According to ML-r²SCAN with spin–orbit coupling, F₁₀Mg₄Pb (I4/mmm) has a VB spin splitting of 0.00 meV.

At the ML-r²SCAN with spin–orbit coupling level, Bi6SeO12 (R-3) shows a VB spin splitting of 0.00 meV.